ML-r2SCAN with HSE06 band edges predicts that N_{Y} in YPa3N6 [Ia-3, no. 206] (optimal growth conditions for forming the defect) (remark: further charges may be stable) has a ΔHf (EF = E_VBM + Eg/2) of 6.11 eV.

an ML model of the study of a defect (r2SCAN+rVV10, against HSE06's band edges) predicts that As_{i} in AgAu2TaTe4 [P-42m, no. 111] (remark: further charges may be stable) has a defect formation energy at mid-gap under the most favorable growth conditions of 2.19 eV.